# Machine-learning estimates for real and hypothetical materials

Calculations on the junction between In₀.₄₃₇₅Ga₀.₅₆₂₅As₀.₁₈₇₅P₀.₈₁₂₅ and In₀.₁₈₇₅Ga₀.₈₁₂₅As₀.₃₁₂₅P₀.₆₈₇₅ on GaAs(001) with ML-HSE06+SOC (remark: this method failed a lab check) yield a conduction band offset ΔE_c (positive if lower in In₀.₄₃₇₅Ga₀.₅₆₂₅As₀.₁₈₇₅P₀.₈₁₂₅) of 0.10 eV.
Calculations on the (101̄2) face of hexagonal Zr₅Bi₃ (space group No. 193) with ML-r²SCAN+rVV10 yield a WF of 3.86 eV.
Calculations on hexagonal InGaO₃(0001) on a rhombohedral InBO₃(101̄1) substrate, coincidence cell 2 with ML-r²SCAN+rVV10 with HSE06 band edges yield a valence band offset ΔE_v (positive if lower in InBO₃) of -0.10 eV.
Calculations on the neutral neodymium vacancy in orthorhombic NdInOSe₂ (space group No. 39) (Nd-rich) with ML-DFT (r2SCAN) yield a formation energy E_f of 11.01 eV.
With ML-r²SCAN+U+rVV10, we obtain for rhombohedral Cs₂YMn₂SbI₆Br₆ (space group No. 146) (remark: without LO-TO splitting) a highest optical phonon frequency at Γ of 204 cm⁻¹.
With ML-HSE06+SOC, we obtain for the junction between In₀.₂₅Al₀.₇₅N and ZnO on GaN(0001) (remark: this method failed a lab check) a valence band offset ΔE_v (positive if lower in ZnO) of -0.27 eV.
With ML-DFT (r2SCAN), we obtain for the (01-15) surface of Pd2CuPt3 (space group R-3m) a WF of 5.32 eV.
With ML-hybrid DFT (HSE06), we obtain for type-I clathrate Na₄Si₂₃ a predicted energy band gap of 0.00 eV.
With ML-DFT (r2SCAN), we obtain for a NbSn₂/BP(110) Schottky junction a specific interfacial energy of 1.67 J/m2.
With ML-r²SCAN+rVV10, we obtain for orthorhombic NaAgCd₂B₂S₆ (space group No. 46) a predicted energy band gap of 2.12 eV.
Calculations on tetragonal Rb₃Mg₂Cl₇ (space group No. 139) with ML-r²SCAN+rVV10 yield a CBM effective mass of 0.44 m_e.
With ML-PBE0, we obtain for monoclinic YbThGe₂O₇ (space group No. 5) a predicted energy band gap of 1.52 eV.
With ML-DFT (r2SCAN), we obtain for trigonal Zr₃RuPt₂Zn₃ (space group No. 156) an E_form of -0.72 eV atom⁻¹.
Calculations on KNi2PO4 (space group P213) with ML-hybrid DFT (HSE06) yield a predicted energy band gap of 3.79 eV.
Calculations on a dilute Pt solute in Ti (space group P63/mmc) with ML-DFT (r2SCAN) yield an enthalpy of dissolution of the solute from its elemental form of -1.80 eV.
With ML-hybrid DFT (HSE06), we obtain for amorphous Ge26Si4Te70 (remark: a learned potential made the glass) a predicted E_g (without band tails) of 1.27 eV.
With ML-DFT (r2SCAN), we obtain for amorphous Ni39Al38Hf23 oxide (remark: a learned potential made the glass) a static dielectric constant ε_0 of 12.8.
With ML-DFT (r2SCAN), we obtain for Th15MoO32 (space group P1) an E_form of -3.90 eV atom⁻¹.
Calculations on tetragonal CaO₂(001)/X₁-La₂SiO₅(010) with ML-r²SCAN+rVV10 (remark: this method failed a lab check) yield a work of separation per unit area of 0.64 J/m2.
Calculations on amorphous Si₀.₆₅Y₀.₂₉Mg₀.₀₆O₁.₇₉₅ with an ML model of a learned potential yield a mass density ρ_m of 3.16 g/cm^3.
Calculations on orthorhombic CuAl₃O₆ (space group No. 33) with ML-DFT (r2SCAN) yield a rigidity modulus of 116 GPa.
Calculations on a ScGe/BAs(001) Schottky junction with ML-DFT (r2SCAN) yield a specific interfacial energy of 0.23 J/m2.
With ML-r²SCAN+rVV10, we obtain for the (100) face of α-BaCu₄S₃ (from the bulk band edges) an ionization potential of 3.65 eV.
With ML-DFT (r2SCAN), we obtain for orthorhombic Sc₈Nb₅CuN₉O₄ (space group No. 44) an electrical resistivity at 300 K of 51 micro-ohm cm.
With ML-r²SCAN+rVV10, we obtain for triclinic C₃₀H₂₀Cd₃N₁₄S₁₂ (space group No. 2) a hole effective mass of 11.7 m_e.
Calculations on the (011) surface of Rh4AgSbBi2 (space group Pm) with ML-r²SCAN+rVV10 yield a specific surface energy of 1.24 J/m2.
Calculations on double-layer CrTe₂ with ML-r²SCAN+rVV10 (remark: this method failed a lab check) yield a separation energy per unit area of 0.509 J/m2.
With ML-r²SCAN+U, we obtain for K2YbBr2F4 (space group P42nm) a predicted energy band gap of 0.20 eV.
Calculations on amorphous Ag₃₆S₂₀Si₁₆Zr₂₈ with ML-r²SCAN+rVV10 (remark: a learned potential made the glass) yield a formation energy of -0.47 eV atom⁻¹.
Calculations on the (011) surface of Ba3GaTiN4 (space group P1) (from the bulk band edges) with ML-DFT (r2SCAN) yield an ionization potential of 1.92 eV.
Calculations on Ir(111) deposited on HfC(110) with ML-r²SCAN+rVV10 (remark: this method failed a lab check) yield an interface separation energy of 5.10 J/m2.
Calculations on Zn migration by the vacancy mechanism in Zn2AlP5 (space group I-4) (path: the easiest) with ML-r²SCAN on a learned potential's paths yield a migration barrier E_m of 1.41 eV.